Estimates, from a fitted model

For each compound: ML-estimated bandgap [electronvolts]; ML-estimated thermal conductivity [W/(cm K)]; ML-estimated Debye characteristic temperature [K]; ML-estimated average volume per atom [Å³/atom]; ML-estimated formation enthalpy [eV/atom]
Pb₀.₁₆Sn₀.₈₄S is 1.1, 0.0065, 210, 24.8, -0.49
In₀.₂Y₁.₈ZnS₄ is 2.8, 0.0240, 310, 23.0, -1.88
Ca2Al2O7 is 5.8, 0.058, 710, 10.68, -2.89
PrAsS₂.₄Se₁.₆ is 1.9, 0.0132, 220, 25.5, -1.03
KTbSe₂ is 3.0, 0.0267, 240, 29.0, -2.00
TlSmTe₂ (R3̄m) is 0.9, 0.0094, 150, 34.6, -1.18
NaGeAs is 0.9, 0.0278, 280, 23.6, -0.35
NaSb₀.₉₅Cl₀.₀₅S₂ is 1.8, 0.0109, 220, 24.2, -0.75
EuCd2In2Sb2As2 is 0.29, 0.0142, 180, 28.1, -0.42
Cs₂Mn₂Ga₂₁Sb₉As₁₄ is 0.71, 0.0289, 260, 25.4, -0.36
K₃Al₆O₁₀Cl (R3m) is 6.5, 0.0293, 490, 15.67, -3.10
MgH6N2F2 is 7.3, 0.0437, 450, 9.11, -1.22
Cd₂P₀.₈Ge₀.₂Cl₂ is 2.6, 0.0090, 200, 24.9, -0.89
BaKGaS₃ is 3.7, 0.0128, 220, 27.7, -1.67